Neither calculated nor measured, every value below is a machine-learned model's estimate of what the named method would find. Some random noise has been added.

With the ML-predicted r2SCAN functional, the segregation energy (final minus initial energy as the dopant leaves the semiconductor interior for the best interface site) for the Pd2Ge/Ge(111) heterointerface hosting a substitutional As atom (remark: an idealized interface) works out to -0.9 eV.
The value we adopt for the ML-predicted r2SCAN segregation energy (final minus initial energy as the dopant leaves the semiconductor interior for the best interface site) of one Be atom in place of a host Ge atom at the boundary between Ge(001) and a film of Rh (fcc) (remark: an idealized interface) is -0.73 eV.
Within ML-predicted r2SCAN, the minimum segregation energy (interface minus semiconductor interior, at the most favourable site) for a substitutional Mg atom at the interface between YNi (relaxed from COD 2106095) and Si(001) (remark: an idealized interface) comes to about -2.1 eV.
The ML-predicted r2SCAN value of the segregation energy (best interface site versus semiconductor bulk, negative values favour pile-up) for one vanadium atom in an interstitial position at the interface that Si(001) forms with W (remark: an idealized interface) is -2.14 eV.
Using ML-predicted r2SCAN, we find that the dopant segregation energy for the Sc3Si5/Ge(001) heterointerface hosting Be on a host lattice site (remark: an idealized interface) is -1.6 eV.
The ML-predicted r2SCAN number for the segregation energy (dopant energy at the best interface site minus that inside the semiconductor) of Pd at an interstitial site where MoNi4 meets Si(111) (remark: an idealized interface) is -1.06 eV.
Our ML-predicted r2SCAN estimate of the segregation energy (energy change on moving the dopant from inside the semiconductor to its most stable interface site) for an interstitial Mn atom at the interface of Ge(110) with an overlayer of ZrGe (remark: an idealized interface) is -2.8 eV.
For a system consisting of an interstitial Mn atom at the buried interface of ZrSi2-covered Ge(110) (remark: an idealized interface), the ML-predicted r2SCAN solute segregation energy (energy with the dopant at its preferred interface site less that with it in the semiconductor) is -4.6 eV.
Note that the ML-predicted r2SCAN segregation energy (dopant energy at the best interface site minus that inside the semiconductor) for Be occupying one Si site at the boundary between Si(111) and a film of Ga (remark: an idealized interface) is -0.6 eV.
The ML-predicted r2SCAN number for the interface segregation energy (referenced to the dopant inside the semiconductor, negative if the best interface site attracts it) of interstitial Cl at the buried interface of amorphous B0.9Hf0.1O1.55-covered Si(001) (remark: an idealized interface; a learned potential made the glass) is -4.1 eV.
System: a single In atom replacing Si at the plane of contact between Re2P and Si(001) (remark: an idealized interface); functional: ML-predicted r2SCAN; minimum segregation energy (interface minus semiconductor interior, at the most favourable site): -1.74 eV.
Within the ML-predicted r2SCAN approximation, the minimum segregation energy (interface minus semiconductor interior, at the most favourable site) for ZrW2 on Si(110) with Mg at a site normally held by Si at the interface (remark: an idealized interface) takes the value about -3.4 eV.
For reference, the ML-predicted r2SCAN interfacial segregation energy (energy at the preferred interface site, taking the semiconductor interior as zero) for substitutional Ga on the Si site at the interface that Si(001) forms with NbRh3 (remark: an idealized interface) is about -0.85 eV.
